Properties predicted by machine learning for known or invented materials

ML-HSE06 with spin–orbit coupling run on interface of AlxGa1−xAs (x = 0.8125) with In0.5625Al0.1875Ga0.25As, coherently strained to (110)-oriented AlAs0.3125P0.6875 (remark: this method failed a lab check) finished: band offset CBM(In0.5625Al0.1875Ga0.25As) − CBM(Al0.8125Ga0.1875As) = -0.27 eV
ML-HSE06 with spin–orbit coupling run on Hg0.5625Cd0.4375Te/Hg0.25Zn0.0625Cd0.6875Te on CdTe(001) (remark: this method failed a lab check) finished: band offset CBM(Hg0.25Zn0.0625Cd0.6875Te) − CBM(Hg0.5625Cd0.4375Te) = 0.37 eV
ML-HSE06 with spin–orbit coupling run on interface of InxAl1−xSb (x = 0.3125) with In0.375Al0.625As0.5Sb0.5, coherently strained to (001)-oriented GaSb (remark: this method failed a lab check) finished: band offset CBM(In0.375Al0.625As0.5Sb0.5) − CBM(In0.3125Al0.6875Sb) = -0.38 eV
ML-HSE06 with spin–orbit coupling run on interface of InAs1−xPx (x = 0.5) with Al0.625Ga0.375As0.375Sb0.625, coherently strained to (001)-oriented InP (remark: this method failed a lab check) finished: band offset CBM(Al0.625Ga0.375As0.375Sb0.625) − CBM(InAs0.5P0.5) = 0.97 eV
ML-HSE06 with spin–orbit coupling run on interface of GaAs with In0.6875Ga0.3125As0.5625P0.4375, coherently strained to (001)-oriented GaAs (remark: this method failed a lab check) finished: band offset CBM(In0.6875Ga0.3125As0.5625P0.4375) − CBM(GaAs) = -0.29 eV
ML-HSE06 with spin–orbit coupling run on interface of InxGa1−xP (x = 0.6875) with Al0.875Ga0.125As0.625Sb0.375, coherently strained to (001)-oriented InP (remark: this method failed a lab check) finished: band offset CBM(Al0.875Ga0.125As0.625Sb0.375) − CBM(In0.6875Ga0.3125P) = 0.51 eV
ML-HSE06 with spin–orbit coupling run on interface of ZnxCd1−xSe (x = 0.375) with GaAs, coherently strained to (110)-oriented Al0.5625Ga0.4375As (remark: this method failed a lab check) finished: band offset CBM(GaAs) − CBM(Zn0.375Cd0.625Se) = 0.35 eV
ML-HSE06 with spin–orbit coupling run on In0.375Ga0.625As/In0.6875Al0.25Ga0.0625P on InP(001) (remark: this method failed a lab check) finished: band offset CBM(In0.6875Al0.25Ga0.0625P) − CBM(In0.375Ga0.625As) = 0.63 eV
ML-HSE06 with spin–orbit coupling run on interface of InAs1−xSbx (x = 0.125) with GaP1−xSbx (x = 0.9375), coherently strained to (001)-oriented InP (remark: this method failed a lab check) finished: band offset CBM(GaP0.0625Sb0.9375) − CBM(InAs0.875Sb0.125) = 1.01 eV
ML-HSE06 with spin–orbit coupling run on interface of InxGa1−xAs (x = 0.5) with AlxGa1−xP (x = 0.5625), coherently strained to (001)-oriented AlAs0.1875P0.8125 (remark: this method failed a lab check) finished: band offset CBM(Al0.5625Ga0.4375P) − CBM(In0.5Ga0.5As) = 0.19 eV
ML-HSE06 with spin–orbit coupling run on interface of AlxGa1−xAs (x = 0.9375) with Ge, coherently strained to (001)-oriented GaAs (remark: this method failed a lab check) finished: band offset CBM(Ge) − CBM(Al0.9375Ga0.0625As) = -0.03 eV
ML-HSE06 with spin–orbit coupling run on interface of InxAl1−xSb (x = 0.875) with Al0.625Ga0.375As0.1875Sb0.8125, coherently strained to (001)-oriented InP (remark: this method failed a lab check) finished: band offset CBM(Al0.625Ga0.375As0.1875Sb0.8125) − CBM(In0.875Al0.125Sb) = 0.46 eV
ML-HSE06 with spin–orbit coupling run on interface of InP with InAs1−xSbx (x = 0.125), coherently strained to (001)-oriented GaAs0.125Sb0.875 (remark: this method failed a lab check) finished: band offset CBM(InAs0.875Sb0.125) − CBM(InP) = -0.46 eV
ML-HSE06 with spin–orbit coupling run on interface of Ge with Al0.9375Ga0.0625As0.9375P0.0625, coherently strained to (001)-oriented Si0.03125Ge0.96875 (remark: this method failed a lab check) finished: band offset CBM(Al0.9375Ga0.0625As0.9375P0.0625) − CBM(Ge) = -0.03 eV
ML-HSE06 with spin–orbit coupling run on interface of AlAs1−xSbx (x = 0.125) with AlxGa1−xP (x = 0.0625), coherently strained to (110)-oriented Ge (remark: this method failed a lab check) finished: band offset CBM(Al0.0625Ga0.9375P) − CBM(AlAs0.875Sb0.125) = 0.12 eV
ML-HSE06 with spin–orbit coupling run on interface of InxAl1−xN (x = 0.25) with AlxGa1−xN (x = 0.5), coherently strained to (10−10)-oriented Al0.625Ga0.375N (remark: this method failed a lab check) finished: band offset CBM(Al0.5Ga0.5N) − CBM(In0.25Al0.75N) = 0.57 eV